Properties predicted by machine learning for materials that may not exist:

At the ML-r2SCAN+rVV10 with HSE06 band edges level, a selenium vacancy defect in Tl3TmLa2Se2O4 (No. 15) (in the growth environment that most promotes this defect) (remark: further charges may be stable) shows an E_form (EF at midgap) of 1.90 eV.

At the ML-r²SCAN level, Co4SiP3 (No. 6) shows a shear modulus of elasticity of 124 GPa.

At the ML-r²SCAN level, lanthanum(III) oxide (No. 38) shows a high-frequency relative permittivity of 4.27.

At the ML-r²SCAN level, a dilute Au solute in fcc metallic lithium shows an E_sol relative to the pure solute element of -1.45 eV.

At the ML-r²SCAN level, the (01-12) surface of RbBa3Ir6O19 (P-3m1) shows a surface energy γ of 0.89 J/m2.

At the ML-r2SCAN and r2SCAN+rVV10 level, ordered AgIn0.5Ga0.5TeSe (No. 5) shows a static dielectric constant κ of 11.8.

At the ML-r²SCAN level, an intermetallic SrMg4Pt2(110) slab (No. 136) shows a workfunction of 3.33 eV.

According to an ML model of a dielectric-dependent hybrid + SOC, the junction between LaScO3 and BaSnO3 on GdScO3(001) (remark: this method failed a lab check) has a VBM of LaScO3 relative to BaSnO3 of 0.74 eV.

At the ML-r2SCAN+rVV10 level, a hexagonal perovskite Nb4Ba5O15(0001) slab shows a surface energy γ of 0.77 J/m2.

At the ML-r2SCAN+rVV10 with HSE06 band edges level, Fm-3m CeO2(111) on I4/mcm KInTe2(100) shows a VBM of CeO2 relative to KInTe2 of -1.69 eV.

According to ML-r2SCAN+rVV10 with HSE06 band edges, Rh(001) on LaScO3(001) (orthorhombic perovskite structure) has an n-SBH of 2.72 eV.

At the ML-HSE level, a Sn2OIF(110) slab (No. 40) (from the bulk band edges) shows an ionization energy of 5.53 eV.

At the ML-r²SCAN level, NiErGeH (No. 164) shows a formation energy from the elements of -0.72 eV per atom.

According to ML-r2SCAN+rVV10 with HSE06 band edges, MgAl2O4 (001) (spinel type) with a Cd (0001) overlayer has an n-SBH of 3.00 eV.

According to ML-r2SCAN with HSE06 band edges, VRh on 4H-SiC(000-1) (remark: this method failed a lab check) has an n-SBH of 1.18 eV.

According to ML-r²SCAN, intermetallic Zn5WNa6 (No. 71) has a plasma energy of 3.21 eV.

According to ML-r²SCAN, a neutral P vacancy in Zn2SnSiP4 (I-4) (P-rich) has an E_f of 2.54 eV.

At the ML-r²SCAN level, NbAl2In3F15 (niobium aluminum indium fluoride) (No. 14) (remark: without LO-TO splitting) shows an ω_max(Γ) of 703 cm^-1.

At the ML-r²SCAN level, non-crystalline Al16.9Hf12.3Ta6O64.9 (remark: a learned potential made the glass) shows a static relative permittivity εr of 14.0.

At the ML-r2SCAN+rVV10 level, Sn3Pb7Au3Pt7Zr7Sc3 (No. 160) shows a shear modulus of elasticity of 56 GPa.

At the ML-r2SCAN+rVV10 with HSE06 band edges level, monolayer SnO on Pt(110) (remark: this method failed a lab check) shows an n-SBH of 2.16 eV.

At the ML-r2SCAN+rVV10 level, 2L-Hf3Se2 (remark: this method failed a lab check) shows a separation work of 0.502 J/m2.

At the ML-r²SCAN level, ordered AgBSe1.5S0.5 (No. 5) shows a bulk modulus B of 81 GPa.

At the ML-r²SCAN level, Ba3Cr4Cu2Ge6 (barium chromium copper germanide) (No. 11) shows a bulk modulus B of 56 GPa.

According to ML-r²SCAN, Zr6CdSb2 (zirconium cadmium antimonide) (No. 189) has a bulk modulus B of 110 GPa.

At the ML-r2SCAN+rVV10 level, K2PtBr6 (Fm-3m) shows a predicted band-gap energy of 1.22 eV.

According to ML-GGA-PBEsol, Ti3VGa3Ge5C2 (P4/mmm) has a bulk modulus B of 138 GPa.

According to ML-r²SCAN, ordered Rb1.5Li1.5As (No. 64) has a bulk modulus B of 16.3 GPa.

According to ML-r2SCAN+U+rVV10, BiMnVO5 (bismuth manganese vanadium oxide) (No. 14) has a hole eff. mass of 7.7 m_0.

According to ML-HSE, a neutral sulfur vacancy defect in SrTeS3 (No. 33) (S-rich limit) has an E_f of 0.93 eV.

At the ML-r2SCAN with HSE06 band edges level, Ho on Cd's site in Cu2CdSiSe2S2 (C2) (in the growth that favours it most) (remark: further charges may be stable) shows an E_form (EF at midgap) of 1.36 eV.

At the ML-r²SCAN level, amorphous Sc44Sb37Mg19 oxide (remark: a learned potential made the glass) shows an energy of formation of -2.74 eV per atom.